Machine-learning estimates, not calculations

estimated r²SCAN+rVV10 run on CuAl2-structured W₂B(101)–Al(111) interface (remark: this method has passed no lab check, and failed one on pairs that react) finished: work of separation = 3.95 J/m²
estimated r²SCAN+rVV10 run on P63/mmc Re(10-11) on Fm-3m BaTe(100) (remark: this method failed a lab check: work of separation) finished: work of separation = 1.41 J/m²
estimated r²SCAN+rVV10 run on P-3m1 SnS₂(0001) grown on R-3m AgInO₂(01-12) finished: work of separation = 0.47 J/m²
estimated r²SCAN+rVV10 run on Pm-3m AuZn(110) grown on Fm-3m Rh(100) finished: work of separation = 4.29 J/m²
estimated r²SCAN+rVV10 run on P6₃/mmc AuSn(0001) grown on R-3c Ga₂O₃(0001) (remark: this method failed a lab check: work of separation) finished: work of separation = 1.05 J/m²
estimated r²SCAN+rVV10 run on P63/mmc Zn(0001) on Fm-3m Fe3Al(100) finished: work of separation = 3.08 J/m²
estimated r²SCAN+rVV10 run on Cmc21 Si2N2O(110) on Fd-3m ZnCr2O4(110) finished: work of separation = 2.06 J/m²
estimated r²SCAN+rVV10 run on P42/mnm TaO2(101) on P63/mmc Cr2AlC(0001) finished: work of separation = 4 J/m²
estimated r²SCAN+rVV10 run on Cmc2₁ Si₂N₂O(110) grown on Pmc2₁ AlGaN₂(010) [wurtzite (10-10)] finished: work of separation = 1.77 J/m²
estimated r²SCAN+rVV10 run on Pnma Co2Si(100) on P4/mmm TaRu(101) finished: work of separation = 5.01 J/m²
estimated r²SCAN+rVV10 run on Fd-3m LaPt2(110) on Im-3m V(110) finished: work of separation = 3.77 J/m²
estimated r²SCAN+rVV10 run on Pnma Cr₃C₂(001) grown on C2/c Nb₂O₅(100) (remark: this method failed a lab check: work of separation) finished: work of separation = 2.7 J/m²
estimated r²SCAN+rVV10 run on P6/mmm AlB₂(0001) grown on I4/mmm Sm₂O₂Te(103) (remark: this method failed a lab check: work of separation) finished: work of separation = 1.17 J/m²
estimated r²SCAN+rVV10 run on I4₁/a SrWO₄(112) grown on Immm Li₂PdO₂(001) finished: work of separation = 0.73 J/m²
estimated r²SCAN+rVV10 run on P-3m1 Ag2F(01-11) on P63/mmc GaS(0001) (remark: this method failed a lab check: work of separation) finished: work of separation = 0.52 J/m²
estimated r²SCAN+rVV10 run on Fm-3m NdSb(100) grown on I4/m Ti₄O₅(001) finished: work of separation = 1.52 J/m²
estimated r²SCAN+rVV10 run on P6₃/mmc TaS₂(0001) grown on Fm-3m Fe₃Si(100) finished: work of separation = 2.6 J/m²
estimated r²SCAN+rVV10 run on Pm-3m Cu₃Au(111) grown on Fd-3m Ti₂C(111) finished: work of separation = 4.12 J/m²
estimated r²SCAN+rVV10 run on Ni(111) on HfSi(111) (FeB structure) (remark: this method has passed no lab check, and failed one on pairs that react) finished: work of separation = 3.91 J/m²
estimated r²SCAN+rVV10 run on Fd-3m ScNi₂(110) grown on P4₂/mnm RuO₂(110) finished: work of separation = 4.34 J/m²
estimated r²SCAN+rVV10 run on Pnma LaScO₃(001) grown on P-43m Cu₃TaSe₄(110) finished: work of separation = 0.93 J/m²
estimated r²SCAN+rVV10 run on ilmenite-structured MgTiO₃(0001)–W(110) interface (remark: this method failed a lab check: a work of adhesion's change between two substrates) finished: work of separation = 1.37 J/m²
estimated r²SCAN+rVV10 run on R-3m RbHoSe₂(10-14) grown on F-43m ZnS(110) finished: work of separation = 0.39 J/m²
estimated r²SCAN+rVV10 run on R-3m CaCN2(01-12) on Fm-3m CaTe(100) finished: work of separation = 0.41 J/m²